Learned estimates of DFT results for real and hypothetical materials (not first-principles results)

Calculations on the Co(0001)/1L arsenene junction with ML-r2SCAN+rVV10 yield an unrelaxed interfacial cleavage energy of 1.5 J m-2. Calculations on triclinic Lu4Hf3Zr6Bi8O36 (P-1) with ML-r²SCAN yield a direction-averaged phonon thermal conductivity of the isotopically pure crystal at 300 K from the Boltzmann transport equation with r2SCAN of 1.6 W/mK. With ML-r²SCAN, we obtain for Ga and Sn on each other's sites in Ga3Sn4 (C2/m) (charge: 0) an energy required to interchange two atoms on nearby lattice sites of 0.2 eV. With ML-HSE06 + SOC, we obtain for the junction between InP and In0.1875Al0.8125As0.4375Sb0.5625 on Si0.75Ge0.25(001) (remark: this method failed a lab check) a barrier height for electrons going from the first layer to the second layer of 0.1 eV. Calculations on amorphous In0.89Al0.06Sn0.05O1.525 with ML-r²SCAN (remark: a learned potential made the glass) yield a DC dielectric constant of 16. Calculations on orthorhombic Ba2AcTa2CuO10 (Amm2) with ML-r²SCAN yield a predicted Eg of 0.7 eV. Calculations on F-43m CuBr(110) on Pbca PdS2(001) with ML-r2SCAN+rVV10 with HSE06 band edges yield a barrier height for holes going from the film to the substrate of -0.2 eV. With ML-GGA-PBEsol, we obtain for hexagonal SrPd (P63/mmc) an electron-phonon resistivity at 300 K of 17 μΩ·cm. With ML-r2SCAN+rVV10, we obtain for a KCl(100)/NdSe(100) junction (remark: this method failed a lab check) a work of separation W_sep of 0.4 J m-2. Calculations on CaTiO3/LaAl0.75Y0.25O3 on YAlO3(001) with an ML model of a dielectric-dependent hybrid + SOC (remark: this method failed a lab check) yield a barrier height for electrons going from the first layer to the second layer of 2.3 eV. Calculations on a sulfur-on-fluorine substitution (SF) in orthorhombic BaF2 (Pnma) with ML-HSE (remark: further charges may be stable) yield an ε(0/−) − Ev of 4.4 eV. Calculations on a fluorine-on-selenium substitution (FSe) in monoclinic Sc2Se3 (C2/m) with ML-r2SCAN with HSE06 band edges (remark: further charges may be stable) yield an ε(+/0) − Ev of 1.4 eV. Calculations on SrScIO6 (P-31c) with ML-r2SCAN+U yield a predicted Eg of 3.5 eV. With ML-r²SCAN, we obtain for the NbCr2/3C-SiC(001) contact an energy per unit interface area of 1.9 J m-2. With ML-r²SCAN, we obtain for a pair of Ag_Au and Au_Ag antisite defects in orthorhombic Ca6AgAu2 (Immm) (charge: 0) an energy required to interchange two atoms on nearby lattice sites of 0.1 eV. Calculations on Sc2MnMoO6 (P21/c) with ML-r2SCAN+U yield a ΔEf of -2.9 eV per atom.